Neural-network predictions for known or invented materials

- Ca1 Cs2 Li1 Nb1 Se10 Sn5 (#5): ML-DD-RSH-CAM with spin-orbit coupling predicted band gap 1.24 eV
- C₇H₁₂N₄Te₅ (#16): ML-HSE06 predicted band gap 1.57 eV
- B6 Na1 Nb1 O18 Sr6 (#148): ML-HSE06 predicted band gap 4.71 eV
- Ag1 Bi1 Cl2 F4 (#12): ML-HSE06 predicted band gap 1.75 eV
- Cs1 La2 O8 Rb1 Si2 (#4): ML-HSE06 predicted band gap 6.27 eV
- Ga1 Te4 Y5 (#12): ML-HSE06 predicted band gap 0.00 eV
- Al4 P3 Sb1 (#51): ML-evGW0 predicted band gap 1.63 eV
- O5 Sr3 Zr1 (#4): ML-HSE06 predicted band gap 4.94 eV
- Ge1 Sc1 Si4 Th2 (#38): ML-HSE06 predicted band gap 0.00 eV
- LiSrAsO4 (P-1): ML-HSE06 predicted band gap 6.00 eV
- CdSiSb2 (I-42d): ML-evGW0 predicted band gap 1.01 eV
- Ga1 N5 Na2 Nb2 (#156): ML-HSE06 predicted band gap 1.39 eV
- Hf2Zr4Be3B3CN2 (Pm): ML-HSE06 predicted band gap 0.00 eV
- Ca2 Ge3 Mg1 O3 Se9 (#1): ML-HSE06 predicted band gap 1.83 eV
- C₂₆H₂₄P₆O₈ (#2): ML-HSE06 predicted band gap 4.29 eV
- Co1 Mg1 Mn3 O8 (#166): ML-HSE06 predicted band gap 2.64 eV
- CsGaPo2 (C2/c): ML-HSE06 predicted band gap 1.54 eV
- I3 Li1 O8 (#81): ML-DD-r²SCANH with spin-orbit coupling predicted band gap 5.57 eV
- NaAgCdTe2 (R-3): ML-HSE06 predicted band gap 1.48 eV
- As1 Pr1 S2 Sr2 (#139): ML-HSE06 (remark: 4f levels left out) predicted band gap 0.67 eV
- Ni1 Rh4 Ru1 Si2 Ta1 Te2 (#10): ML-HSE06 predicted band gap 0.00 eV
- H19 N1 O15 (#2): ML-HSE06 predicted band gap 5.40 eV
- Ni1 Pb15 Te24 (#1): ML-HSE06 predicted band gap 0.42 eV
- Ni2CaUO6 (Fm-3m): ML-HSE06 predicted band gap 2.96 eV
- Al1 Na3 S3 (#14): ML-HSE06 predicted band gap 4.30 eV
- Bi2 Ge3 O9 (#176): ML-HSE06 predicted band gap 4.61 eV
- As1 Eu4 Mn2 Si1 Te2 (#1): ML-HSE06 predicted band gap 0.56 eV
- Na3 Pa1 Se6 Zr2 (#2): ML-HSE06 predicted band gap 0.05 eV
- K1 Na1 Ni2 O4 (#167): ML-HSE06 predicted band gap 2.21 eV
- Ag2Mn2AlS6 (C2/m): ML-HSE06 predicted band gap 0.00 eV
- Ba11 Ge1 O72 V24 (#6): ML-HSE06 predicted band gap 3.49 eV
- Ca3ZrO5 (I4/mcm): ML-GW (G0W0@r²SCAN) predicted band gap 5.10 eV